Estimates for ideal, clean interfaces

Crystal, Method, Remark, Result
rhombohedral Sb(0001)/orthorhombic Cu3Sn(100) interface, ML-r²SCAN+rVV10, -, work of interfacial separation 0.8 J/m²
TiSi2(111) (Fddd)/anti-ThCr2Si2-type La2BiO2(101) interface, ML-r²SCAN+rVV10, -, work of interfacial separation 1.21 J/m²
hexagonal Tm(10-11)/CrB-type TaB(010) interface, ML-r²SCAN+rVV10, -, work of interfacial separation 3.93 J/m²
Mo(110)/FeB-structured ZrSi(111) interface, ML-r²SCAN+rVV10, "this method has passed no lab check, and failed one on pairs that react", work of separation (WoS) 4.15 J/m²
cubic YZn(100)/D03 LaMg3(100) interface, ML-r²SCAN+rVV10, -, work of interfacial separation 2.14 J/m²
Fd-3m LaNi2(110) on Pnma SnSe(100), ML-r²SCAN+rVV10, this method failed a lab check: work of separation, work of interfacial separation 1.61 J/m²
hexagonal NbB2(10-11)/hexagonal Ni3N(10-11) interface, ML-r²SCAN+rVV10, -, work of interfacial separation 4.45 J/m²
orthorhombic BaAg2(011)/cubic PbSe(100) interface, ML-r²SCAN+rVV10, this method failed a lab check: work of separation, work of interfacial separation 0.82 J/m²
fcc Rh(110)/hexagonal NiAs(10-10) interface, ML-r²SCAN+rVV10, -, work of interfacial separation 3.59 J/m²
monoclinic BiO2(100)/cubic ZnAl2O4(111) interface, ML-r²SCAN+rVV10, -, work of interfacial separation 2.58 J/m²
NaCl-type NaH(100)/hexagonal Mg3BN3(10-10) interface, ML-r²SCAN+rVV10, -, work of interfacial separation 0.87 J/m²
cubic Si(110)/tetragonal ZnSiAs2(110) interface, ML-r²SCAN+rVV10, -, work of interfacial separation 2.52 J/m²
Pnnm CaCl2(100) on P63/mmc BN(0001), ML-r²SCAN+rVV10, -, work of interfacial separation 0.18 J/m²
WC-type MoP(10-10)/tetragonal NbP(001) interface, ML-r²SCAN+rVV10, -, work of interfacial separation 5.21 J/m²
orthorhombic CuTe(001)/tetragonal TaP(001) interface, ML-r²SCAN+rVV10, -, work of interfacial separation 2.35 J/m²
fcc Rh(100)/orthorhombic NiSi(011) interface, ML-r²SCAN+rVV10, -, work of interfacial separation 4.58 J/m²
fcc Co(100)/L21 Co2FeAl(111) interface, ML-r²SCAN+rVV10, -, work of interfacial separation 4.53 J/m²
cubic MgPd(111)/orthorhombic YGe(001) interface, ML-r²SCAN+rVV10, -, work of interfacial separation 2.57 J/m²
B2 TbMg(110)/CrB-type NiB(111) interface, ML-r²SCAN+rVV10, -, work of interfacial separation 3.03 J/m²
hexagonal WB2(0001)/FeB-type ZrGe(001) interface, ML-r²SCAN+rVV10, -, work of interfacial separation 3.95 J/m²
TiN(001)/rock salt-structured NbC(001) interface, ML-r²SCAN+rVV10, "this method has passed no lab check, and failed one on pairs that react", work of separation (WoS) 1.32 J/m²
rhombohedral RbTmS2(0001)/orthorhombic BaZnOS(110) interface, ML-r²SCAN+rVV10, -, work of interfacial separation 0.65 J/m²
trigonal GeO2(10-10)/HfO2(011) (Pbca) interface, ML-r²SCAN+rVV10, -, work of interfacial separation 2.87 J/m²
β-Mn-type Mo3Al2C(110)/cubic Ag2O(110) interface, ML-r²SCAN+rVV10, this method failed a lab check: work of separation, work of interfacial separation 3.97 J/m²
Cmc21 Sr2Nb2O7(010) on I-42d CuInS2(110), ML-r²SCAN+rVV10, -, work of interfacial separation 0.84 J/m²
P21/m Pt6Si5(001) on P63/mmc Mg(0001), ML-r²SCAN+rVV10, -, work of interfacial separation 2.61 J/m²
cubic LaPt2(110)/cubic ZnS(110) interface, ML-r²SCAN+rVV10, this method failed a lab check: work of separation, work of interfacial separation 1.67 J/m²
fcc Pb(100)/orthorhombic RuSb2(010) interface, ML-r²SCAN+rVV10, this method failed a lab check: work of separation, work of interfacial separation 1.07 J/m²
cubic TiW(110) [bcc (110)]/cubic TbHg(100) interface, ML-r²SCAN+rVV10, -, work of interfacial separation 3.13 J/m²
orthorhombic TiSi(110)/cubic SrMg(110) interface, ML-r²SCAN+rVV10, -, work of interfacial separation 1.76 J/m²
cubic Mo3Si(111)/trigonal ZrSe2(0001) interface, ML-r²SCAN+rVV10, this method failed a lab check: work of separation, work of interfacial separation 1.75 J/m²
body-centered tetragonal In(101)/hexagonal Zn(0001) interface, ML-r²SCAN+rVV10, -, work of interfacial separation 0.99 J/m²